Estimates, from a fitted model

Columns: ML-estimated band-gap energy [electron-volts]; ML-estimated bulk modulus [gigapascals]; ML-estimated zero-frequency dielectric constant
LiGa0.3In0.7Te2 | 1.77 29.1 10
NiMnW3O8 | 1.47 173 14
Li3NbTe4 [P-43m, #215] | 1.89 8.9 5.7
Si20H6Se2O2F12 | 2.56 20.5 6.9
Ca3S2Br2 | 4.52 36.7 9
Li0.5Rb0.5SiNO | 6.01 88 8
Nb2.98Ta0.02Cl8 | 0.98 28.5 7.3
BSbO4 | 4.13 85 7.4